Estimates, from a fitted model

For each compound: ML-estimated ΔH_f [eV/atom]; ML-estimated volume per atom [Å³]
PoS2: -0.05, 26
NpS2: -1.8, 21
K₂LiPuCl₆: -2.3, 27
rhombohedral Zn₃UO₆ (No. 146): -2.4, 12.3
AcF3: -4.4, 15.3
Li3PaF8: -3.6, 11.5
NaTh13: -0.05, 33
Ca₂PuSi₂O₈: -3.4, 13.1